Estimated by a model fitted to DFT

We ran surrogate HSE06 on I on N's site next to Sn on Al's site in wurtzite AlN (space group P63mc) and found that its binding energy (positive if they attract) (I_N(0) + Sn_Al(-1) → I_N–Sn_Al(-1)) is 1.06 eV.
When a Sr substitutional on Al complexed with a Ga substitutional on Al (Sr_Al–Ga_Al) in θ-Al2O3 (space group No. 12) is calculated with estimated HSE06, the binding energy (positive if they attract) (Ga_Al(0) + Sr_Al(+1) → Ga_Al–Sr_Al(+1)) is 0.05 eV.
When As on O's site next to Se on O's site in cubic Y2O3 (space group Ia-3) is calculated with ML-predicted HSE06, the binding energy (positive if they attract) (As_O(+2) + Se_O(0) → As_O–Se_O(+2)) is 1.33 eV.
We ran ML-predicted HSE06 on a P substitutional on Ge complexed with a Bi substitutional on Ge (P_Ge–Bi_Ge) in zinc-blende Si0.5Ge0.5 (compositionally ordered alloy) and found that its binding energy (positive if they attract) (between neutral defects) is 0.19 eV.